Estimates for ideal, clean interfaces

When NaTaO3(001) (orthorhombic perovskite structure) covered by Fe(110) is calculated with surrogate r2SCAN+rVV10 (remark: this method failed a lab check: a work of adhesion's change between two substrates), the W_sep is 1.45 J m⁻².
We ran surrogate r2SCAN+rVV10 on Pm-3m TiIr3(111) on R-3c LaAlO3(0001) (remark: this method failed a lab check: work of separation) and found that its W_sep is 1.46 J m⁻².
We ran surrogate r2SCAN+rVV10 on Pm-3m LaSn3(110) on P21/m ZrTe3(001) and found that its W_sep is 0.9 J m⁻².
We ran surrogate r2SCAN+rVV10 on Ru(10-10) (P63/mmc) on a LiZnP(110) (F-43m) substrate (remark: this method failed a lab check: work of separation) and found that its W_sep is 2.73 J m⁻².